| Formula | Space group | Theory | Result |
|---|---|---|---|
| Sr2ZnSbAs | Cmc2_1 | ML-r²SCAN and r²SCAN+rVV10 | clamped-ion dielectric permittivity ε(∞) 9 |
| C6O2F4 | P2_1/c | ML-r²SCAN | ion-clamped dielectric constant (r²SCAN) 2.8 |
| KRb2TeAu | Pbcm | ML-HSE06 | clamped-ion dielectric permittivity ε(∞) 4.3 |
| Cu2CdMnIn2O6 | Pm | ML-r²SCAN+U and HSE06 | clamped-ion dielectric permittivity ε(∞) 4.6 |
| Ca2MgAg6Ge3Te6O6 | P212121 | ML-r²SCAN | ion-clamped dielectric constant (r²SCAN) 7.0 |
| CaAl2As2O7 | R32 | ML-r²SCANh | clamped-ion dielectric permittivity ε(∞) 2.9 |
| KNi2SnBiF12 | C2 | ML-HSE06 | clamped-ion dielectric permittivity ε(∞) 2.3 |
| SrGeSeO6 | P312 | ML-r²SCAN | ion-clamped dielectric constant (r²SCAN) 3.3 |
| ZnCo2SbO6 | P1 | ML-HSE06 | clamped-ion dielectric permittivity ε(∞) 4.7 |
| SrNaO2 | C2/m | ML-HSE06 | clamped-ion dielectric permittivity ε(∞) 2.8 |
| YTaO2(SeO3)2 | Cmce | ML-HSE06 | clamped-ion dielectric permittivity ε(∞) 3.7 |
| Rb2NaSbO4 | P4/mmm | ML-r²SCAN | ion-clamped dielectric constant (r²SCAN) 3.1 |
| Sc2WN4 | Pmma | ML-r²SCAN | ion-clamped dielectric constant (r²SCAN) 7.9 |
| BaSrLaTaO6 | P-1 | ML-r²SCAN | clamped-ion dielectric permittivity ε(∞) 4.2 |
| NaSmAsO4 | P4/nmm | ML-HSE06 | clamped-ion dielectric permittivity ε(∞) 3.3 |
| NiPt3P8 | R-3 | ML-HSE06 | clamped-ion dielectric permittivity ε(∞) 18 |
| AgCdSbS3 | C2/c | ML-r²SCAN | clamped-ion dielectric permittivity ε(∞) 7.8 |
| Sr5CaTe6 | C2/m | ML-r²SCAN and r²SCAN+rVV10 | clamped-ion dielectric permittivity ε(∞) 5.5 |
| Mg2Cd2SO3 | P-1 | ML-r²SCAN | ion-clamped dielectric constant (r²SCAN) 4.2 |
| GeP2Se6 | R3 | ML-r²SCAN | ion-clamped dielectric constant (r²SCAN) 10 |
| BeGaHfN3 | R3 | ML-r²SCAN | clamped-ion dielectric permittivity ε(∞) 6.0 |
| ordered CdTe0.8Se0.2 | I-4 | ML-r²SCAN | ion-clamped dielectric constant (r²SCAN) 7.3 |
| FrMnGaF6 | Imma | ML-HSE06 | clamped-ion dielectric permittivity ε(∞) 2.2 |
| Ra2La3Sn3NbO15 | P3c1 | ML-r²SCAN | ion-clamped dielectric constant (r²SCAN) 4.4 |